Estimates, from a fitted model

compound | ML-estimated longitudinal sound velocity [km/s]
Zn12Si3P4O28 | 6.0
SbCu2.35Se4Ag0.65 | 3.8
CaSr(BaS3)2 | 4.4
CaS2H2 (P-3m1) | 4.4
Dy2AlB | 4.5
InCu0.9Ag0.1Te2 | 3.5
gallium(III) hydride | 3.4
ZnMnPt2Sb2 | 3.9
GdDySi (P4/nmm) | 4.1
Cu2.81Ag0.19SbSe4 (I-42m) | 3.9
Zr1.0976Hf0.0224Ir0.98Sb0.9 | 4.7
Mg3Si3Ga2Se12 | 3.8
Ni4Sn2.29Sb9.71 | 4.2
MnAu3Cl11 | 2.4
FeSnS3 | 4.2
Sr0.7Ca0.3FeO2 | 6.0
LiCs2Br3 | 2.5
SmRh4Al8 (I4/mmm) | 6.3
CdBi4Pb2O9 | 2.9
BaCdPb | 2.8
Ba0.92Ni4Sb9.4Sn2.6 | 4.2
LiFe(SeO4)2 | 4.9
TeBr4 | 2.0
Cr2Ge3Sn3O12 | 4.9
TaZn2S2 (Pnma) | 4.4
InLu2SbO7 | 5.9
Sr2CdSb2 | 3.5
Zn0.997Mg0.003SiAs2 | 5.3
Ag2S0.84Se0.16 | 3.1
Ba0.42Ni4Sb4.78Sn7.22 | 4.2
Li2MgGe | 5.7
YPSn | 4.8